Values estimated by a neural network for possibly hypothetical materials (not simulated directly):

(10-1)-oriented Ti3Sn4Ge2N12 surface (P1); ML-r2SCAN+rVV10; valence band maximum below the vacuum level 5.37 eV
(10-14)-oriented NdGaO3 surface (R-3c); ML-r2SCAN+rVV10 (remark: 4f levels left out); valence band maximum below the vacuum level 6.63 eV
Cu2MgPbSe4 (I-42m), (001) surface; ML-r2SCAN+rVV10; valence band maximum below the vacuum level 5.26 eV
Na3Al3OSe4S (P21/c), (100) surface; ML-r2SCAN; valence band maximum below the vacuum level 5.28 eV
(10-11)-oriented CaCd2As2 surface (P-3m1); ML-r2SCAN+rVV10; valence band maximum below the vacuum level 4.10 eV
(001)-oriented Ag2MgGeSe4 surface (P-42m); ML-r2SCAN; valence band maximum below the vacuum level 5.18 eV
(11-1)-oriented Ba2In2O5 surface (C2/m); ML-r2SCAN; valence band maximum below the vacuum level 4.19 eV
ScAl3O6 (P-3m1), (10-11) surface; ML-r2SCAN; valence band maximum below the vacuum level 7.04 eV
Fe2Ba3O5 (C2/m), (101) surface; ML-r2SCAN+U; valence band maximum below the vacuum level 2.97 eV
(110)-oriented LiGaGeO4 surface (Imma); ML-r2SCAN; valence band maximum below the vacuum level 6.63 eV
Li2ThS3 (C2/m), (20-1) surface; ML-r2SCAN+rVV10; valence band maximum below the vacuum level 5.56 eV
Li6O2(O2) (P-3m1), (10-10) surface; ML-r2SCAN; valence band maximum below the vacuum level 3.43 eV
(100)-oriented Sr3(PO4)2 surface (P21/c); ML-r2SCAN; valence band maximum below the vacuum level 5.99 eV
(111)-oriented Ba2WO2N2 surface (P21/c); ML-r2SCAN+U; valence band maximum below the vacuum level 3.98 eV
(110)-oriented Ba2PaIrO6 surface (Fm-3m); ML-r2SCAN; valence band maximum below the vacuum level 4.22 eV
CrPO4 (Cmcm), (112) surface; ML-r2SCAN; valence band maximum below the vacuum level 7.17 eV
Ca2SiO4 (I4/mmm), (001) surface; ML-r2SCAN; valence band maximum below the vacuum level 4.03 eV
CsRbPdSe2 (Imm2), (011) surface; ML-r2SCAN+rVV10; valence band maximum below the vacuum level 3.01 eV
(211)-oriented Zn3MoO6 surface (Pnma); ML-r2SCAN; valence band maximum below the vacuum level 6.86 eV
(110)-oriented CaYTaO5 surface (C2/c); ML-r2SCAN; valence band maximum below the vacuum level 6.02 eV
(001)-oriented H4Si3O4 surface (P21/c); ML-r2SCAN; valence band maximum below the vacuum level 7.48 eV
(110)-oriented AgFeSe2 surface (I-42d); ML-r2SCAN; valence band maximum below the vacuum level 5.87 eV
(10-10)-oriented LiTl3Mo2O8 surface (P63mc); ML-r2SCAN; valence band maximum below the vacuum level 6.29 eV
(0001)-oriented Cs3Bi2I6Br3 surface (P-3m1); ML-r2SCAN+rVV10; valence band maximum below the vacuum level 6.19 eV